Estimates, from a fitted model

# ML-estimated bandgap [eV]; ML-estimated thermal conductivity λ [W/m·K]
Cs2SnI4Cl2: 1.7, 0.404
P0.2Ba0.8S: 2.8, 0.90
RbLiW3O10 (Pnma): 3.5, 2.11
NaInRu2O6: 0.34, 4.31
Na2Cd(SnTe3)2: 1.1, 0.54
KSr2Sn3As5: 0.55, 1.11
Nb0.7612P0.2537S2: 1.1, 2.72
GaAs0.35Sb0.65: 0.71, 11.9
TlPrTe2: 0.9, 0.93
Tl0.95Ag0.05GaS2: 2.7, 0.79
Sr1.2Ba0.8Sb2S3O2: 2.4, 0.95
BaTa0.05Sb1.95O6: 4.0, 5.3
SrFBiS1.5O0.5: 1.2, 1.38
Sr0.94Ba0.06O (P6_3mc): 5.4, 3.48
Cl5RbSn2: 3.9, 0.57
Ba2As0.61Sb1.39S5: 1.8, 0.67
CaGe2As2 (P4_2mc): 0.74, 3.01
Ag2In0.9Sn0.1ScS4: 2.0, 0.63
H1.16Sc1.1564In0.0236Sb0.66O4: 4.5, 3.56
H2Ge6O13: 4.9, 5.8
K2Al2GeSe6: 2.5, 0.85
Cs4Sr4Ca2GeSe10: 2.4, 0.63
Pb0.73Sn0.27S: 0.8, 0.66
Rb2HfI6 (Fm-3m): 2.5, 0.50